Note: every value here is a machine-learned estimate of the named method's result; none was calculated or measured. Some random noise has been added.

We consider Cu(001) deposited over O at an areal density of 12.9 nm^-2 on Al-ended 211 MAX-type V2AlC(0001) (remark: not checked against measurements), for which the ML-estimated r2SCAN work of separation after relaxation is 0.81 J/m².
ML-estimated r2SCAN work of adhesion (energy per area to part the interface into relaxed surfaces, leaving the impurity where the energy is lower) for an interface holding 11.0 C atoms per square nanometre between Os(0001) and anti-CdI2-type Ta2C(01-12) (remark: not checked against measurements): 2.61 J/m2.
Here the interfacial work of separation (both surfaces relaxed, impurity retained by the one that binds it more strongly) for a layer of Rh(001) on a substrate of O-ended delafossite-type PdCoO2(0001) with 7.3e14 H atoms per square centimetre sandwiched between them (remark: this method has passed no lab check, and failed one on pairs that react) is given by ML-estimated r2SCAN+rVV10 as 1.40 J/m².
For the relaxed interfacial work of separation for a layer of Sc(0001) on a substrate of CrB-type VB(111) with H at 2.3 atoms per nm² sandwiched between them (remark: not checked against measurements), the ML-estimated r2SCAN value is about 3.4 J/m².
With the ML-estimated r2SCAN functional, the film-substrate work of separation (including relaxation, with the impurity remaining on the surface where it is more stable) for CuZn(110) deposited over an amount of H equivalent to 3/4 ML on Zr-ended 211 MAX-type Zr2SnC(0001) (remark: not checked against measurements) works out to 1.4 J/m².
Entry for Ta(110) on NaCl(001) (rock salt structure) with S at 0.40 monolayer coverage where the two meet (remark: not checked against measurements): ML-estimated r2SCAN separation energy per unit area (after relaxation, impurity kept on the side that minimizes the energy) = about 0.3 J/m².
The predicted impurity-modified work of separation for the Sb(0001)/TaN(10-11) (ε-TaN structure) stack with 3/4 ML of C between the layers (remark: not checked against measurements), using ML-estimated r2SCAN, is 0.3 J/m².
ML-estimated r2SCAN+rVV10 | Ru(0001) on SnO2(110) (rutile structure) with an amount of Al equivalent to 0.20 ML between them (remark: this method failed a lab check: a work of adhesion's change between two substrates) | work of separation (relaxed, with the impurity staying on whichever surface gives the lower energy) | 2.4 J/m²
The ML-estimated r2SCAN functional places the work of separation after relaxation for a film of Rh(001) on HfO2(-111) (baddeleyite structure) with B at 3.4 atoms per nm² at the interface (remark: not checked against measurements) at 0.9 J/m².
